Estimated by a model fitted to DFT

compound	functional	remark	separation work [J m⁻²]
Pnma ZrGe (010)/I4/mmm In (001) interface	surrogate r2SCAN+rVV10	-	1.69
Cmcm ScGe2 (021)/Pm-3m CoAl (110) interface	surrogate r2SCAN+rVV10	-	2.84
P6_3/mmc Co (10-10)/Pnma LaInO3 (110) interface	surrogate r2SCAN+rVV10	this method failed a lab check: work of separation	1.65
I-4 Zr3Te(100) on P4/nmm InBi(001)	surrogate r2SCAN+rVV10	-	1.94
Pnma Cr3C (010)/Fm-3m HfB12 (111) interface	surrogate r2SCAN+rVV10	-	6.96
I4/m Nb4N5 (001)/Pnma Pt2Ge3 (201) interface	surrogate r2SCAN+rVV10	-	1.5
P63/mmc Nb2AlC(0001) on P-421c Pd4Se(100)	surrogate r2SCAN+rVV10	-	5.03
Pnma PrScO3 (001)/P4mm BaTiO3 (110) interface	surrogate r2SCAN+rVV10	-	2.82
I41/amd YSi2(001) on P-4m2 AlInP2(001) [zincblende (100)]	surrogate r2SCAN+rVV10	this method failed a lab check: work of separation	1.21
Fdd2 Y3Ge5 (011)/Pm-3m KMgF3 (100) interface	surrogate r2SCAN+rVV10	this method failed a lab check: work of separation	0.92
Fm-3m Cu (110)/P4/mmm K2PdCl4 (100) interface	surrogate r2SCAN+rVV10	this method failed a lab check: work of separation	0.75
Fd-3m ZrW2(111) on P-6m2 MoP(0001)	surrogate r2SCAN+rVV10	-	6.58
Fm-3m VN(100) on Pnma AlO2H(100)	surrogate r2SCAN+rVV10	this method failed a lab check: work of separation	0.67
Im-3m Na (110)/Pm-3m MgPd (100) interface	surrogate r2SCAN+rVV10	-	1.76
Pm-3m TbHg (110)/P-6m2 WC (11-20) interface	surrogate r2SCAN+rVV10	-	3.39
P4/mbm Mo3B2 (110)/P6_3/mmc WS2 (0001) interface	surrogate r2SCAN+rVV10	this method failed a lab check: work of separation	1.4
F-43m AgI(110) on F-43m TmNiSb(110)	surrogate r2SCAN+rVV10	-	1.5
P6222 TaGe2(10-10) on Im-3m Fe(110)	surrogate r2SCAN+rVV10	-	3.54
P6/mmm HfB2 (0001)/Fm-3m Pt (111) interface	surrogate r2SCAN+rVV10	-	6.23
P6_3/mmc Zr3Al3C5 (0001)/P6_3/mcm Ta5N6 (0001) interface	surrogate r2SCAN+rVV10	-	2.8
Fm-3m TbTe(100) on Pnnm FeAs2(101)	surrogate r2SCAN+rVV10	this method failed a lab check: work of separation	1.63
Pnma TiSi(001) on R-3 ScCl3(0001)	surrogate r2SCAN+rVV10	this method failed a lab check: work of separation	0.44
Pmmn CuTe (001)/Pmc2_1 AlInN2 (010) [wurtzite (10-10)] interface	surrogate r2SCAN+rVV10	this method failed a lab check: work of separation	0.53
Im-3m Mo (110)/P4/nmm ZrS (001) interface	surrogate r2SCAN+rVV10	-	2.45